A fitted model's guesses for materials that may not exist:

Within ML-r²SCAN with HSE06 band edges, Ti3Pt5 on diamond(110) (remark: this method failed a lab check) is found to have an electron Schottky barrier of 4.26 eV. tetragonal MnCuPdZn [I-4m2] was studied in ML-r2SCAN, where its predicted VBM–CBM gap equals 0.00 eV. Within an ML model of a dielectric-dependent hybrid with spin–orbit coupling, the β-Al0.75In0.5Ga0.75O3/β-(AlxGa1−x)2O3 (x = 0.125) heterojunction, coherently strained to (−201)-oriented β-Al0.75Ga1.25O3 (remark: this method failed a lab check) is found to have a CBO (second layer relative to the first layer) of 0.07 eV. The (12-1) surface of Ba2GeTe2Se2 [P21/c] (from the bulk band edges) was studied in ML-HSE06, where its valence band maximum below the vacuum level equals 4.68 eV. Within ML-r²SCAN+rVV10, P-3m1 SnS2(0001) on Fm-3m RbBr(110) (remark: this method failed a lab check) is found to have an interface separation energy of 0.16 J/m^2. a-B0.62Mg0.38OxNy (N/(N+O) = 0.8) was studied in ML-r²SCAN+rVV10 (remark: a learned potential made the glass), where its modulus of elasticity in tension equals 127 GPa. Li2SiSe3 [Cc] was studied in ML-r²SCAN+rVV10, where its hole effective mass equals 1.17 m_0. Within ML-r²SCAN+rVV10, orthorhombic Ir2Si(100)/trigonal CaMg2N2(0001) (remark: this method failed a lab check) is found to have an interface separation energy of 2.53 J/m^2.